{"formula": "Li3Hf4Sb", "sg": "I4/mmm, tetragonal", "xc": "ML-r2SCAN+rVV10", "bulk modulus [GPa]": 75}
{"formula": "BaAuGe3(107) surface", "sg": "I4mm, tetragonal", "xc": "ML-r²SCAN", "WF [eV]": 3.6}
{"formula": "diiron carbide(110) surface", "sg": "P4/nmm, tetragonal", "xc": "ML-r²SCAN", "WF [eV]": 4.5}
{"formula": "vanadium(110) on top of Hf-terminated orthorhombic perovskite-structured strontium hafnate (010)", "xc": "ML-r2SCAN+rVV10", "remark": "this method failed a lab check", "interfacial cleavage energy [J/m²]": 2.0}
{"formula": "a-Ti–Hf–Zr–O (13.7 at.% Ti, 10.7 at.% Hf, 9 at.% Zr and 66.7 at.% O)", "xc": "ML-r2SCAN+rVV10", "remark": "a learned potential made the glass", "gravimetric density [g cm⁻³]": 6.2}
{"formula": "In0.75Ga0.25As/GaAs0.8125P0.0625Sb0.125 interface, strained to GaAs (001)", "xc": "ML-HSE06 + SOC", "remark": "this method failed a lab check", "hole barrier from In0.75Ga0.25As into GaAs0.8125P0.0625Sb0.125 [eV]": 0.1}
{"formula": "In0.6875Ga0.3125As/In0.1875Al0.0625Ga0.75As0.5Sb0.5 interface, strained to GaAs (001)", "xc": "ML-HSE06 + SOC", "remark": "this method failed a lab check", "electron barrier from In0.6875Ga0.3125As into In0.1875Al0.0625Ga0.75As0.5Sb0.5 [eV]": 0.6}
{"formula": "SrCeZnAuO5", "sg": "Pm, monoclinic", "xc": "ML-r²SCAN", "high-frequency dielectric constant ε∞": 6.2}
{"formula": "a-Al–Hf–Pb–O (28.5 at.% Al, 6.7 at.% Hf, 4.3 at.% Pb and 60.5 at.% O)", "xc": "ML-r2SCAN with HSE06's shift", "remark": "a learned potential made the glass; this method failed a lab check", "predicted Tauc gap [eV]": 4.7}
{"formula": "C4H5N3", "sg": "Cmc2_1, orthorhombic", "xc": "ML-r2SCAN+rVV10", "electron effective mass [m₀]": 3}
{"formula": "a-SiO2/a-HfO2 interface with Al–Mo oxide interlayer (cation ratio 75:25)", "xc": "ML-r²SCAN", "remark": "a learned potential made the glass; this method failed a lab check; the HfO2 is largely crystalline", "ΔVt [V]": 0.13}
{"formula": "Zr solute in Al at 750 K", "xc": "ML-r²SCAN", "Gibbs free energy of grain boundary segregation [eV]": -0.4}